Estimates, from a fitted model

# ML-estimated band gap energy [eV]; ML-estimated formation enthalpy [eV/atom]
CsSb2Ho0.2S3.8 | 1.88 -0.73
Gd5Ga11O24 | 4.78 -2.76
YbPr0.4Ga0.6Se3 | 1.39 -1.66
CdTeSb0.003B0.007 | 1.48 -0.48
Li2ZrNb2Zn2S10 | 1.45 -1.24
AgInGeSe4 | 1.69 -0.43
Pb0.78Sn0.22Se | 0.05 -0.48
ZrSeO | 2.30 -2.68